{"compound": "TiO2", "space_group": "Pbcn", "system": "interstitial Ti (Ti_i)", "method": "ML-DFT-HSE06", "remark": "further charges may be stable", "(+1/0) defect level above the top of the valence band [eV]": 3.89}
{"compound": "ZnH36C36SN2O2", "space_group": "Cmcm", "system": "vacant N site (Va_N)", "method": "ML-DFT-HSE06", "remark": "further charges may be stable", "(+1/0) defect level above the top of the valence band [eV]": 0.14}
{"compound": "Mo4ThRb4O16", "space_group": "C2/c", "system": "Li interstitial (Li_i)", "method": "ML-DFT-HSE06", "remark": "further charges may be stable", "(+1/0) defect level above the top of the valence band [eV]": 4.25}
{"compound": "Al7ScN8", "space_group": "Cm", "system": "Zr substitutional on Sc (Zr_Sc)", "method": "ML-r2SCAN with HSE06 band edges", "remark": "further charges may be stable", "(+1/0) defect level above the top of the valence band [eV]": 4.50}